Surrogate-model predictions

Vac_Hf–Se_O in baddeleyite-type HfO₂ was studied in surrogate HSE06 (remark: shallow levels aren't counted), where its transition level above valence band (+4/+2) equals 1.49 eV.